Crystal & Space group & Case & Theory & Remark & Result \\
\hline
Ca$_2$NiNb$_2$O$_8$ & C2/c & - & ML-HSE06 hybrid DFT & - & high-frequency relative permittivity 4.12 \\
Ca$_3$V$_2$O$_8$ & P4$_3$32 & (100) surface plane & ML-r2SCAN meta-GGA & - & ionisation energy 6.21 eV \\
cubic GaAs(110)/tetragonal HfO$_2$(100) interface, lattice match 3 & - & - & ML-r2SCAN+rVV10 with HSE06 band edges & - & valence-band edge of GaAs above that of HfO$_2$ 3.72 eV \\
Pt2HfRh3As4 & P3m1 & - & ML-r2SCAN meta-GGA & - & ΔH$_f$ -0.58 eV atom⁻¹ \\
NiCu$_6$Sn & Pmma & V$_{\mathrm{Cu}}$ migration, path: the easiest & ML-r2SCAN on a learned potential's paths & - & activation energy for migration 0.58 eV \\
CdH$_4$C$_3$N$_{10}$O$_2$ & R-3m & B$_{\mathrm{H}}$ & ML-r2SCAN with HSE06 band edges & further charges may be stable & (0/-1) CTL above the VBM 4.12 eV \\
K(110) on Ga$_2$O$_3$(01−12) (corundum structure) & - & - & ML-r2SCAN+rVV10 with HSE06 band edges & - & Schottky barrier height for electrons 0.38 eV \\
RuSn$_2$ & Pnnm & - & ML-r2SCAN meta-GGA & without LO-TO splitting & maximum zone-center phonon frequency (no LO-TO splitting) 230 cm^-1 \\
K$_2$CsH$_3$ & Cmce & - & ML-r2SCAN meta-GGA & - & valence-band hole effective mass 2.03 m₀ \\
interface between IrTe$_2$ and O-terminated diamond(110) & - & - & ML-r2SCAN meta-GGA & - & interfacial energy 2.10 J/m² \\
TiAl(101) on SiO$_2$(101) (α-cristobalite structure) & - & - & ML-r2SCAN+rVV10 with HSE06 band edges & - & Schottky barrier height for electrons 3.28 eV \\
Mo7Cu & R-3m & (0001) surface & ML-r2SCAN meta-GGA & - & O adsorption energy (r2SCAN) -1.00 eV \\